ML-r²SCAN and HSE06 gives Li3SnF6 (R-3) a clamped-ion dielectric permittivity ε(∞) of 2.23.

ML-HSE06 gives MnRe2O8 (C2/m) a clamped-ion dielectric permittivity ε(∞) of 3.21.

ML-HSEsol gives Mg2S3 (P3m1) a clamped-ion dielectric permittivity ε(∞) of 4.68.

ML-HSE06 gives K4PaTl3CuSe3S9 (P-1) a clamped-ion dielectric permittivity ε(∞) of 5.47.

ML-r²SCAN and r²SCAN+rVV10 predicts that BiAl3Te6 (Cm) has a clamped-ion dielectric permittivity ε(∞) of 9.3.

ML-r²SCAN gives Ba8GePbO10 (P21/m) a clamped-ion dielectric permittivity ε(∞) of 4.50.

ML-r²SCAN+U and PBEsol+U gives MnFeZr2O5N (P31m) a clamped-ion dielectric permittivity ε(∞) of 6.51.

ML-r²SCAN gives Tl2ZnF8 (P21/c) a clamped-ion dielectric permittivity ε(∞) of 2.96.

ML-r²SCAN gives Cs2B2O4 (P21/c) a clamped-ion dielectric permittivity ε(∞) of 2.52.

ML-HSE06 predicts that Ga4HfO8 (Ima2) has a clamped-ion dielectric permittivity ε(∞) of 3.50.

ML-r²SCAN and HSE06 predicts that Mg2CuTaO6 (P-1) has a clamped-ion dielectric permittivity ε(∞) of 4.77.

ML-r²SCAN gives MgZnHfO4 (P4122) a clamped-ion dielectric permittivity ε(∞) of 3.72.

ML-HSE06 gives Nb3Mo2WO15F3 (P4/mmm) a clamped-ion dielectric permittivity ε(∞) of 4.80.

ML-HSE06 predicts that SrMgFe(PO4)2 (P-1) has a clamped-ion dielectric permittivity ε(∞) of 2.81.

ML-r²SCANh predicts that Cu2SbBSe4 (I-4) has a clamped-ion dielectric permittivity ε(∞) of 11.1.

ML-r²SCAN gives LaYS4 (P21) a r2SCAN-calculated ε_inf of 8.0.